# Learned estimates of DFT results for real and hypothetical materials

With ML-r2SCAN+rVV10, we obtain for RbPaH2Cl8 (space group P-1) an electron effective mass of 37 m_0.
With ML-r2SCAN, we obtain for Ag<sub>2</sub>Al<sub>2</sub>Hf<sub>7</sub>AsO<sub>20</sub> (space group P2<sub>1</sub>) an electron effective mass of 7 m_0.
With ML-r2SCAN, we obtain for In<sub>4</sub>Ga<sub>3</sub>N<sub>7</sub> (indium gallium nitride) (space group P3<sub>1</sub>) an electron effective mass of 0.10 m_0.
Calculations on CdYGaTe<sub>4</sub> (cadmium yttrium gallium telluride) (space group Pm) with ML-r2SCAN+rVV10 yield an electron effective mass of 0.27 m_0.
With ML-r2SCAN+rVV10, we obtain for Sb4TeSe5 (space group P21/m) an electron effective mass of 0.27 m_0.
With ML-r2SCAN, we obtain for Na<sub>4</sub>MgHgF<sub>8</sub> (sodium magnesium mercury fluoride) (space group F-43m) an electron effective mass of 0.7 m_0.
Calculations on C<sub>6</sub>H<sub>5</sub>N<sub>2</sub>Cl (space group Pm) with ML-r2SCAN+rVV10 yield an electron effective mass of 4 m_0.
Calculations on Gd<sub>2</sub>H<sub>4</sub>S<sub>4</sub>ICl<sub>2</sub> (space group P-1) with ML-r2SCAN+rVV10 yield an electron effective mass of 17 m_0.
Calculations on GaLaTe<sub>3</sub> (gallium lanthanum telluride) (space group P2<sub>1</sub>/m) with ML-r2SCAN+rVV10 yield an electron effective mass of 0.4 m_0.
Calculations on AlNbO4 (space group Cmcm) with ML-r2SCAN yield an electron effective mass of 2.0 m_0.
Calculations on Ra2Cu3O5 (space group Cmmm) with ML-r2SCAN+U yield an electron effective mass of 1.7 m_0.
With ML-r2SCAN+rVV10, we obtain for H<sub>6</sub>OsWC<sub>6</sub>O<sub>4</sub>F<sub>2</sub> (space group P-1) an electron effective mass of 7 m_0.